Estimates for ideal, clean interfaces

surrogate r²SCAN+rVV10 predicts that nickel germanide (111) (MnP type) with a CuZn(110) overlayer (remark: this method has passed no lab check, and failed one on pairs that react) has an ideal work of separation (W_sep) of 2.3 J/m².